Learned estimates of DFT results for real and hypothetical materials (not first-principles results):

Within ML-r2SCAN with HSE06 band edges, an oxygen interstitial in LiGe(CO3)(OH) in Pmn2_1, orthorhombic (in the growth that favours it most) (remark: further charges may be stable) is found to have a formation energy (charge +1, Fermi level at VBM) of 1.21 eV.
Within ML-r2SCAN with HSE06 band edges, carbon at the oxygen position in manganese tungsten oxide MnW6O12 in R-3, rhombohedral (in the growth that favours it most) (remark: further charges may be stable) is found to have a formation energy (charge +1, Fermi level at VBM) of 2.78 eV.
Within ML-r2SCAN+rVV10 with HSE06 band edges, silicon at the aluminum position in aluminum selenide (Al2Se3) in C2/m, monoclinic (in the growth that favours it most) (remark: further charges may be stable) is found to have a formation energy (charge +1, Fermi level at VBM) of -0.33 eV.
Indium at the cadmium position in cadmium zinc selenide CdZn3Se4 in P-4m2, tetragonal (in the growth that favours it most) was studied in ML-r2SCAN+rVV10 with HSE06 band edges (remark: further charges may be stable), where its formation energy (charge +1, Fermi level at VBM) equals -1.21 eV.
A substitutional selenium dopant in phosphorus (P) in Cmce, orthorhombic (in the growth that favours it most) was studied in ML-r2SCAN+rVV10 with HSE06 band edges (remark: further charges may be stable), where its formation energy (charge +1, Fermi level at VBM) equals 1.32 eV.
Tellurium at the nitrogen position in Mg2NF in I4_1/amd, tetragonal (in the growth that favours it most) was studied in ML-r2SCAN with HSE06 band edges (remark: further charges may be stable), where its formation energy (charge +1, Fermi level at VBM) equals 0.90 eV.
Within ML-r2SCAN with HSE06 band edges, iron at the beryllium position in rubidium beryllium phosphate (RbBePO4) in Cm, monoclinic (in the growth that favours it most) (remark: further charges may be stable) is found to have a formation energy (charge +1, Fermi level at VBM) of -2.26 eV.
Fluorine at the arsenic position in potassium arsenide (K3As) in P6_3/mmc, hexagonal (in the growth that favours it most) was studied in ML-r2SCAN+rVV10 with HSE06 band edges (remark: further charges may be stable), where its formation energy (charge +1, Fermi level at VBM) equals 0.13 eV.
Within ML-r2SCAN+rVV10 with HSE06 band edges, an oxygen interstitial in As2O3(SeO3)2 in P2_1/c, monoclinic (in the growth that favours it most) (remark: further charges may be stable) is found to have a formation energy (charge +1, Fermi level at VBM) of 1.06 eV.
A germanium-on-indium antisite in BaIn2Ge2O8 in P2_1/c, monoclinic (in the growth that favours it most) was studied in ML-r2SCAN with HSE06 band edges (remark: further charges may be stable), where its formation energy (charge +1, Fermi level at VBM) equals -2.89 eV.
Within ML-r2SCAN+rVV10 with HSE06 band edges, silicon at the antimony position in Ca6Sb2AsP in P2_1/c, monoclinic (in the growth that favours it most) (remark: further charges may be stable) is found to have a formation energy (charge +1, Fermi level at VBM) of 1.54 eV.
Within ML-r2SCAN with HSE06 band edges, lithium at the zinc position in zinc metagermanate (ZnGeO3) in R-3, rhombohedral (in the growth that favours it most) (remark: further charges may be stable) is found to have a formation energy (charge +1, Fermi level at VBM) of 1.69 eV.
Within ML-r2SCAN with HSE06 band edges, lanthanum at the mercury position in mercury beryllium selenide HgBeSe2 in Pna2_1, orthorhombic (in the growth that favours it most) (remark: further charges may be stable) is found to have a formation energy (charge +1, Fermi level at VBM) of 0.42 eV.
Within ML-r2SCAN with HSE06 band edges, a sulfur monovacancy in Mg2ZnTeS2 in Cmc2_1, orthorhombic (in the growth that favours it most) (remark: further charges may be stable) is found to have a formation energy (charge +1, Fermi level at VBM) of 0.86 eV.
Within ML-r2SCAN with HSE06 band edges, strontium at the silver position in terbium erbium silver selenide TbErAg2Se4 in Cmm2, orthorhombic (in the growth that favours it most) (remark: further charges may be stable) is found to have a formation energy (charge +1, Fermi level at VBM) of 0.94 eV.
Within ML-r2SCAN with HSE06 band edges, chlorine at the sulfur position in iridium(III) sulfide (Ir2S3) in Pbcn, orthorhombic (in the growth that favours it most) (remark: further charges may be stable) is found to have a formation energy (charge +1, Fermi level at VBM) of 0.96 eV.
Within ML-r2SCAN with HSE06 band edges, cobalt at the zinc position in magnesium zinc oxide MgZnO2 in Pmc2_1, orthorhombic (in the growth that favours it most) (remark: further charges may be stable) is found to have a formation energy (charge +1, Fermi level at VBM) of -1.58 eV.
Within ML-r2SCAN with HSE06 band edges, promethium at the germanium position in lithium aluminum germanide LiAlGe in F-43m, cubic (in the growth that favours it most) (remark: further charges may be stable) is found to have a formation energy (charge +1, Fermi level at VBM) of 3.58 eV.
Within ML-r2SCAN with HSE06 band edges, dysprosium at the strontium position in strontium zinc oxide SrZn2O3 in Immm, orthorhombic (in the growth that favours it most) (remark: further charges may be stable) is found to have a formation energy (charge +1, Fermi level at VBM) of -0.96 eV.
O vacancy in Sc4Ga2O9 in P-3c1 (in the growth that favours it most) was studied in ML-r2SCAN with HSE06 band edges (remark: further charges may be stable), where its formation energy (charge +1, Fermi level at VBM) equals -0.88 eV.
Within ML-r2SCAN+rVV10 with HSE06 band edges, an interstitial hydrogen atom in magnesium mercury telluride MgHgTe2 in I-42d, tetragonal (in the growth that favours it most) (remark: further charges may be stable) is found to have a formation energy (charge +1, Fermi level at VBM) of 0.78 eV.
Within ML-r2SCAN with HSE06 band edges, an interstitial platinum atom in erbium copper sulfide ErCuS2 in Pnma, orthorhombic (in the growth that favours it most) (remark: further charges may be stable) is found to have a formation energy (charge +1, Fermi level at VBM) of 1.53 eV.
Lanthanum at the strontium position in strontium aluminum phosphide Sr3Al2P4 in C2/c, monoclinic (in the growth that favours it most) was studied in ML-r2SCAN with HSE06 band edges (remark: further charges may be stable), where its formation energy (charge +1, Fermi level at VBM) equals -0.84 eV.
A tellurium-on-zinc antisite in ZnCd3Te2Se2 in Cc, monoclinic (in the growth that favours it most) was studied in ML-r2SCAN+rVV10 with HSE06 band edges (remark: further charges may be stable), where its formation energy (charge +1, Fermi level at VBM) equals 1.13 eV.
Within ML-r2SCAN with HSE06 band edges, rhenium at the sulfur position in NdPS in Pnma, orthorhombic (in the growth that favours it most) (remark: further charges may be stable) is found to have a formation energy (charge +1, Fermi level at VBM) of 2.69 eV.
P on S's site in ZrS3 in Cmcm (in the growth that favours it most) was studied in ML-r2SCAN+rVV10 with HSE06 band edges (remark: further charges may be stable), where its formation energy (charge +1, Fermi level at VBM) equals 0.82 eV.
Within ML-r2SCAN+rVV10 with HSE06 band edges, bromine at the selenium position in gallium selenide GaSe2 in P1, triclinic (in the growth that favours it most) (remark: further charges may be stable) is found to have a formation energy (charge +1, Fermi level at VBM) of 0.57 eV.
Lithium at the strontium position in Ba3Sr3Sb2N2 in P6_3/mmc, hexagonal (in the growth that favours it most) was studied in ML-r2SCAN+rVV10 with HSE06 band edges (remark: further charges may be stable), where its formation energy (charge +1, Fermi level at VBM) equals 1.54 eV.
Within ML-r2SCAN with HSE06 band edges, interstitial S in Cd2OS in I-42d (in the growth that favours it most) (remark: further charges may be stable) is found to have a formation energy (charge +1, Fermi level at VBM) of 1.08 eV.
Within ML-r2SCAN with HSE06 band edges, carbon at the oxygen position in lanthanum molybdenum oxide La6MoO12 in R-3, rhombohedral (in the growth that favours it most) (remark: further charges may be stable) is found to have a formation energy (charge +1, Fermi level at VBM) of 1.48 eV.
Within ML-r2SCAN with HSE06 band edges, F on O's site in Sr3Ga2O6 in I4/mmm (in the growth that favours it most) (remark: further charges may be stable) is found to have a formation energy (charge +1, Fermi level at VBM) of -1.63 eV.
A tungsten-on-lanthanum antisite in lanthanum tungsten oxide La2WO6 in P1, triclinic (in the growth that favours it most) was studied in ML-r2SCAN with HSE06 band edges (remark: further charges may be stable), where its formation energy (charge +1, Fermi level at VBM) equals -0.84 eV.